Predictions of a model fitted to DFT for known or invented materials (not first-principles results):

Formula & Space group & Case & Functional & Remark & Result \\
\hline
Rb3BaZnCl7 & C2/c & (10-1) surface, from the bulk band edges & ML-DFT-HSE06 & - & ionization potential 7.0 eV \\
In0.5Al0.5As/Al0.8125Ga0.1875Sb on InAs0.8125Sb0.1875(001) & - & - & ML-HSE06 + SOC & this method failed a lab check & hole barrier from the first layer into the second -0.3 eV \\
Mg5 S1 Se4 & Immm, no. 71 & F atom occupying a Se lattice site & ML-r²SCAN with HSE06 band edges & further charges may be stable & transition level above valence band (+1/0) 2.7 eV \\
Ag2 Cl6 Cu1 Rh1 & P1, no. 1 & - & ML-r²SCAN+rVV10 & - & hole mass 4 m_e \\
TiN(100)/Ta2O5(110) stack & - & - & ML-r²SCAN+rVV10 with HSE06 band edges & this method failed a lab check & electron barrier 0.8 eV \\
Si1 Ta1 Zr1(110) surface & P4/nmm, no. 129 & - & ML-RPBE & - & adsorption energy of N by RPBE -2.3 eV \\
monocalcium aluminate (CaAl2O4) & Fd-3m, no. 227 & Ca_i diffusion, ion charge: 2, path: the easiest & ML-r²SCAN on a learned potential's paths & - & migration barrier 0.6 eV \\
Hf1 Mg1 Rh1 Sn1 & I-4m2, no. 119 & - & ML-DFT-r2SCAN & - & plasma frequency 2.9 eV \\
single-layer BiOI on a VSe2 electrode & - & - & ML-r²SCAN+rVV10 with HSE06 band edges & this method failed a lab check & electron barrier 0.4 eV \\
Cu3 F32 Pb3 Ti4 Tl2 & R-3, no. 148 & - & ML-DFT-HSE06 & - & electronic permittivity 2.8 \\
Ag7 Zn1 & R-3m, no. 166 & - & ML-DFT-r2SCAN & - & energy of formation 0.0 eV per atom \\
Ti & Fm-3m & dilute Au solute & ML-DFT-r2SCAN & - & heat of solution from its element -1.2 eV \\
TaReTe4 bilayer & - & - & ML-r²SCAN+rVV10 & this method failed a lab check & work of separation 0.35 J/m² \\
O1 Sb2 Te2 & P-1, no. 2 & - & ML-r²SCAN and r²SCAN+rVV10 & - & static permittivity 39 \\
film of SrMoO4(001) on hexagonal BN(0001) & - & - & ML-r²SCAN+rVV10 with HSE06 band edges & - & valence offset (film less substrate) -1.5 eV \\
H-doped Ag at 900 K & - & - & ML-DFT-r2SCAN & - & free energy of segregation to grain boundaries 0.0 eV \\